Values estimated by a neural network for real and hypothetical materials (not simulated directly)

[ML-r2SCAN] HoRbS2 (No. 166): vib. free energy (600 K) = -171 meV/atom
[ML-r2SCAN] Sc5Sb3Se (P63/mcm): vib. free energy (600 K) = -161 meV/atom
[ML-r2SCAN] B2SeS (P-3m1): vib. free energy (600 K) = -11 meV/atom
[ML-r²SCAN+rVV10] NaInTe2 (I-42d): vib. free energy (600 K) = -240 meV/atom
[ML-r2SCAN] Ca4Hf3Al4Si2O20 (Cm): vib. free energy (600 K) = -21 meV/atom
[ML-r2SCAN] RbGa3(SeO3)2F6 (P63mc): vib. free energy (600 K) = -72 meV/atom
[ML-r²SCAN+U] RuMgO3 (No. 148): vib. free energy (600 K) = -22 meV/atom
[ML-r2SCAN] In2Nb3ScSb6O27 (No. 2): vib. free energy (600 K) = -32 meV/atom
[ML-r2SCAN] Ta3TiC (P-1): vib. free energy (600 K) = -113 meV/atom
[ML-r2SCAN] Ru7Mg (No. 74): vib. free energy (600 K) = -127 meV/atom
[ML-r2SCAN] Ga6Ru6Al (No. 191): vib. free energy (600 K) = -147 meV/atom
[ML-r2SCAN] C26H22N6 (No. 2): vib. free energy (600 K) = 141 meV/atom